# Output of a DFT surrogate for known or invented materials (not first-principles results)

With ML-DFT (PBEsol), we obtain for Ga9Co4Ir16Rh3 (I4mm) a modulus of rigidity (G) of 113 GPa.